ML estimates (not calculations).

[ML-r2SCAN+U] AgOsO3 [F-43m]: shear modulus = 72 GPa
[ML-DFT (r2SCAN)] Ca2YInO [P4/mmm]: shear modulus = 54 GPa
[ML-DFT (r2SCAN)] VIrS4 [P2/c]: shear modulus = 30.1 GPa
[ML-DFT (r2SCAN)] LaMnN [P-1]: shear modulus = 43.1 GPa
[ML-DFT (r2SCAN)] NPd2I [Fm-3m]: shear modulus = 17.5 GPa
[ML-DFT (r2SCAN)] La2Au [P-62m]: shear modulus = 12.0 GPa
[ML-DFT (r2SCAN)] Mn2PtGe [P-3m1]: shear modulus = 36.0 GPa
[ML-DFT (r2SCAN)] SrV2B3AsRhO14 [Pm]: shear modulus = 55 GPa